Estimated by a model fitted to DFT

Q: What does ML-estimated r2SCAN+rVV10 give for YPd3 (110) on B (11-20) (remark: this method failed a lab check: work of separation)?
A: The interface separation energy is 3.17 J/m2.

Q: What does ML-estimated r2SCAN+rVV10 give for monoclinic MoO2 (010) on Zn2PN3 (100) (remark: this method failed a lab check: work of separation)?
A: The interface separation energy is 0.79 J/m2.

Task: estimate the ML-estimated r2SCAN+rVV10 result for Mo (110) on Sc3InN (100).
Answer: interface separation energy 3.46 J/m2

Task: estimate the ML-estimated r2SCAN+rVV10 result for TiB2 (0001) on ZrNi3 (10-10).
Answer: interface separation energy 5.48 J/m2

Q: What does ML-estimated r2SCAN+rVV10 give for I-43m Pd16S7(110) on Pm-3n Nb3Te(110)?
A: The interface separation energy is 4.77 J/m2.

Task: estimate the ML-estimated r2SCAN+rVV10 result for the Pd2Si (0001)–Al (111) interface (remark: this method has passed no lab check, and failed one on pairs that react).
Answer: work of interfacial separation per unit area 2.84 J/m2

Q: What does ML-estimated r2SCAN+rVV10 give for ZrS2 (0001) on Si (100)?
A: The interface separation energy is 0.84 J/m2.

Task: estimate the ML-estimated r2SCAN+rVV10 result for tetragonal YSi2 (001) on Ti2C (100).
Answer: interface separation energy 2.94 J/m2

Q: What does ML-estimated r2SCAN+rVV10 give for Cs2O (10-14) on TiPtGe (100)?
A: The interface separation energy is 1.11 J/m2.

Task: estimate the ML-estimated r2SCAN+rVV10 result for V3Sb (111) on Ti3AlC (111).
Answer: interface separation energy 4.25 J/m2

Task: estimate the ML-estimated r2SCAN+rVV10 result for Mg (0001) on FeSn (0001).
Answer: interface separation energy 2.2 J/m2

Task: estimate the ML-estimated r2SCAN+rVV10 result for Ta2C (0001) on Y5Si3 (0001).
Answer: interface separation energy 3.6 J/m2

Task: estimate the ML-estimated r2SCAN+rVV10 result for Sc(0001) on NbC(001) (rock salt structure) (remark: this method has passed no lab check, and failed one on pairs that react).
Answer: work of interfacial separation per unit area 3.17 J/m2

Q: What does ML-estimated r2SCAN+rVV10 give for F-43m CdTe(110) on P-4m2 CdZnTe2(112) [zincblende (110)]?
A: The interface separation energy is 0.81 J/m2.

Q: What does ML-estimated r2SCAN+rVV10 give for Zn(0001) on Mo-ended MoB2(0001) (rhombohedral MoB2 structure) (remark: this method has passed no lab check, and failed one on pairs that react)?
A: The work of interfacial separation per unit area is 3.31 J/m2.

Task: estimate the ML-estimated r2SCAN+rVV10 result for Ru(0001) on WB(112) (α-MoB structure) (remark: this method has passed no lab check, and failed one on pairs that react).
Answer: work of interfacial separation per unit area 4.77 J/m2

Q: What does ML-estimated r2SCAN+rVV10 give for the N-terminated tungsten carbide-structured TaN (0001)–Be (0001) interface (remark: this method has passed no lab check, and failed one on pairs that react)?
A: The work of interfacial separation per unit area is 4.31 J/m2.

Q: What does ML-estimated r2SCAN+rVV10 give for V6C5 (0001) on CuTe (001)?
A: The interface separation energy is 0.8 J/m2.

Q: What does ML-estimated r2SCAN+rVV10 give for SrSn (111) on BaTiF6 (11-20) (remark: this method failed a lab check: work of separation)?
A: The interface separation energy is 0.56 J/m2.

Q: What does ML-estimated r2SCAN+rVV10 give for the O-terminated PtCoO2 (0001)–Fe (110) interface (remark: this method has passed no lab check, and failed one on pairs that react)?
A: The work of interfacial separation per unit area is 4.05 J/m2.

Task: estimate the ML-estimated r2SCAN+rVV10 result for the IrO2 (110)–CoAl (110) interface (remark: this method has passed no lab check, and failed one on pairs that react).
Answer: work of interfacial separation per unit area 3.18 J/m2

Task: estimate the ML-estimated r2SCAN+rVV10 result for the HfSiO4 (101)–Zr (0001) interface (remark: this method failed a lab check: a work of adhesion's change between two substrates).
Answer: work of interfacial separation per unit area 2.17 J/m2

Task: estimate the ML-estimated r2SCAN+rVV10 result for SrPd2 (100) on YAg (100).
Answer: interface separation energy 2.79 J/m2

Q: What does ML-estimated r2SCAN+rVV10 give for Fm-3m Al(110) on P6/mmm HfB2(0001)?
A: The interface separation energy is 3.8 J/m2.

Q: What does ML-estimated r2SCAN+rVV10 give for P42/mnm IrO2(110) on Fm-3m Cs2PtCl6(100) (remark: this method failed a lab check: work of separation)?
A: The interface separation energy is 0.34 J/m2.

Q: What does ML-estimated r2SCAN+rVV10 give for Nd2O3 (0001) on LiF (100)?
A: The interface separation energy is 0.55 J/m2.

Q: What does ML-estimated r2SCAN+rVV10 give for YPd3 (111) on Sc2C (0001)?
A: The interface separation energy is 3.12 J/m2.

Q: What does ML-estimated r2SCAN+rVV10 give for I4/mmm Ca4Sb2O(001) on Ibam Ba2ZnAs2(010)?
A: The interface separation energy is 0.9 J/m2.

Task: estimate the ML-estimated r2SCAN+rVV10 result for YAlO3 (100) on AlInAs2 (100) [zincblende (110)].
Answer: interface separation energy 0.95 J/m2

Task: estimate the ML-estimated r2SCAN+rVV10 result for Pb (100) on LiF (100) (remark: this method failed a lab check: work of separation).
Answer: interface separation energy 0.24 J/m2

Task: estimate the ML-estimated r2SCAN+rVV10 result for the Sr2TiO4 (001)–Sr (111) interface (remark: this method failed a lab check: a work of adhesion's change between two substrates).
Answer: work of interfacial separation per unit area 0.82 J/m2

Q: What does ML-estimated r2SCAN+rVV10 give for TaB2 (10-12) on LiC (011) (remark: this method failed a lab check: work of separation)?
A: The interface separation energy is 1.96 J/m2.